Predictions of a model fitted to DFT for materials that may not exist

Ca3Sn2Se5 [P-1], V_Se[0] by ML-r2SCAN+rVV10 => change of the net moment by a vacancy -0.002 μB
Sr2MoO4 [R-3], neutral O vacancy by ML-r²SCAN => change of the net moment by a vacancy 0.020 μB